The numbers that follow are not calculations or measurements: all are machine-learned estimates of what the specified method would give. Some random noise has been added.

According to ML-estimated hybrid DFT (HSE06), the binding energy (positive if they attract) (between neutral defects) for a nearest-neighbor Sb_Si–Pt_i pair in diamond cubic Si equals 0.1 eV.
The association energy (neutral defects, > 0 is attractive) for the phosphorus-cobalt pair (P_Si–Co_i) in diamond cubic silicon (Fd-3m), according to ML-estimated hybrid DFT (HSE06), is about 0.5 eV.
Checked the ML-estimated hybrid DFT (HSE06) interstitial detachment energy (cost of moving the added interstitial far from the cluster, all species neutral) for an extra Zr atom between lattice sites held at the vacancy-dopant cluster Sn4V in diamond cubic Si (Fd-3m) and got 1.3 eV.
[ML-estimated hybrid DFT (HSE06)] The binding energy of the complex (positive if bound) for neutral defects for the (Hf_i–O_i) defect complex in diamond cubic silicon (Fd-3m) is 1.00 eV.
Within the ML-estimated hybrid DFT (HSE06) approximation, the association energy (energy cost of separating the pair) for neutral defects for Y on Si's site next to interstitial Nb in zinc-blende SiGe (F-43m, an ordered alloy) takes the value 2.2 eV.
Estimated E_bind (positive if bound) for neutral pair from neutral constituents for a defect pair of a Ni atom occupying a Ge lattice site and a Zn interstitial defect in zincblende SiGe (atomically ordered alloy) (ML-estimated hybrid DFT (HSE06)): 2.1 eV.
Within ML-estimated hybrid DFT (HSE06), the complex binding energy for neutral defects (positive means attraction) for the complex formed by a monovacancy and the Cl interstitial in germanium comes to 2.2 eV.
When a Li–H defect pair (Liᵢ–Hᵢ) in zinc-blende GeSi (atomically ordered alloy) is treated with ML-estimated hybrid DFT (HSE06), the binding energy (positive if they attract) (between neutral defects) is 0.89 eV.
The ML-estimated hybrid DFT (HSE06) number for the incremental interstitial binding energy of a vacancy whose nearest neighbours include one In in Ge after capturing the Pt interstitial (remark: all defects neutral) is 3.19 eV.
The ML-estimated hybrid DFT (HSE06) data give the Eb (positive = bound) for neutral pair from neutral constituents for Cu_i-F_i in α-germanium as 0.43 eV.
